cubic RbI(100)/tetragonal SnO(001) junction; ML-r2SCAN+rVV10 (remark: this method failed a lab check); work of separation: 0.17 J/m²
SiS (Pnma), S vacancy; ML-r2SCAN+rVV10 with HSE06 band edges (remark: further charges may be stable); transition level above valence band (+1/0): 0.21 eV
tetragonal In2MgN4Sn(1 0 2) (No. 121); ML-r2SCAN meta-GGA; ionization energy: 5.10 eV
orthorhombic O3PbTi (No. 74); ML-r2SCAN meta-GGA; electron effective mass: 0.90 electron masses